Machine-learning estimates, not calculations

At the ML-estimated r2SCAN+rVV10 level, P42/mnm CoGa3(111) on P63/mmc WSe2(0001) (remark: this method failed a lab check: work of separation) shows an ideal work of separation of 0.6 J/m².
At the ML-estimated r2SCAN+rVV10 level, fcc Cu (111) grown on cubic Ca (100) shows an ideal work of separation of 2.1 J/m².
At the ML-estimated r2SCAN+rVV10 level, hexagonal Zr (10-11) grown on hexagonal Tm (0001) shows an ideal work of separation of 2.9 J/m².
According to ML-estimated r2SCAN+rVV10, C2/m Ni3Sn4(001) on P42/mnm V8N(100) has an ideal work of separation of 3.9 J/m².
According to ML-estimated r2SCAN+rVV10, tetragonal YSi<sub>2</sub> (001) grown on cubic SnF<sub>3</sub> (100) (remark: this method failed a lab check: work of separation) has an ideal work of separation of 0.6 J/m².
According to ML-estimated r2SCAN+rVV10, P21/c NdPO4(001) on I41/amd LuVO4(100) has an ideal work of separation of 1.2 J/m².
According to ML-estimated r2SCAN+rVV10, a Ca (001) coating on MoB (110) (α-MoB type) (remark: this method has passed no lab check, and failed one on pairs that react) has an ideal work of separation of 2.3 J/m².
According to ML-estimated r2SCAN+rVV10, tetragonal Pd<sub>4</sub>S (100) grown on rhombohedral BaTiO<sub>3</sub> (11-20) (remark: this method failed a lab check: work of separation) has an ideal work of separation of 1.2 J/m².